Estimated by a model fitted to DFT

According to ML-estimated HSE06, the nearest-neighbour configuration of the Mn_i defect and W occupying one Zr site in monoclinic ZrO2 (remark: shallow levels aren't counted) has a transition level below conduction band (0/-1) of 0.81 eV.
At the surrogate HSE06 level, Lu in place of one Si atom beside Be on the Si site in 4H-SiC (remark: shallow levels aren't counted) shows a transition level above valence band (0/-1) of 0.63 eV.
At the estimated HSE06 level, a nearest-neighbor pair of substitutional Mg on the Mo sublattice and substitutional C on the Mo sublattice in 2H-MoS2 (remark: shallow levels aren't counted) shows a thermodynamic charge transition level (-1/-2) from the valence band of 0.61 eV.
At the surrogate r2SCAN level, interstitial N in charge state +1 in HfZrO4 (Pc) (ordered ferroelectric) shows a migration barrier of 1.18 eV.
According to surrogate HSE06, one Y atom in place of a host Al atom and an extra Li atom between lattice sites side by side in α-Al2O3 (R-3c) has a binding energy (positive if they attract) (Y_Al(0) + Li_i(-1) → Y_Al–Li_i(-1)) of 0.96 eV.
According to ML-estimated HSE06, the Sn_Hf-C_i pair in monoclinic HfO2 (P21/c) (remark: shallow levels aren't counted) has a CBM-referenced depth of ε(+4/+2) of 3.02 eV.
At the estimated HSE06 level, Cl at a site normally held by N as a nearest neighbour of one Sn atom in place of a host Ga atom in wurtzite GaN shows a binding energy (attraction positive) for Cl_N(+2) + Sn_Ga(+1) → Cl_N–Sn_Ga(+3) of -1.42 eV.
At the ML-estimated HSE06 level, Ti on In's site next to interstitial Li in zinc-blende InP shows a pair binding energy at total charge +1 of 0.04 eV.